Within ML-HSE, Rb2PdTeSe [Imm2] is found to have a predicted VBM–CBM gap of 1.6 eV. Ge15H14Ti2OSe [Fdd2] was studied in ML-HSE, where its predicted VBM–CBM gap equals 1.6 eV. lithium strontium germanate [I-42m] was studied in ML-GW (G₀W₀@HSE06), where its predicted VBM–CBM gap equals 7.7 eV. Within ML-HSE, Mo2Pd3Pt2 [C2/m] is found to have a predicted VBM–CBM gap of 0.0 eV. Within ML-HSE, Mn10I8Br5Cl12 [Cmmm] is found to have a predicted VBM–CBM gap of 0.0 eV. Within ML-HSE, K2AgNbS4 [Fddd] is found to have a predicted VBM–CBM gap of 3.1 eV. Within ML-HSE, Ba(NiO)2F8·H2O [Fdd2] is found to have a predicted VBM–CBM gap of 3.5 eV. BAsO4 [I-4] was studied in ML-HSE, where its predicted VBM–CBM gap equals 7.0 eV.